Surrogate-model predictions for real and hypothetical materials (not first-principles results)

With ML-r²SCANh, we obtain for Cu8GeSe6 (space group P2_1/c) a predicted band gap of 1.02 eV.
Calculations on Cs3AsTe3 (space group R3m) with ML-r²SCAN+rVV10 yield a predicted band gap of 1.25 eV.
Calculations on Ca3Si2P3PdRu6 (space group Cmme) with ML-r2SCAN yield a predicted band gap of 0.00 eV.
With ML-r2SCAN, we obtain for K5NpO6 (space group C2/m) a predicted band gap of 1.57 eV.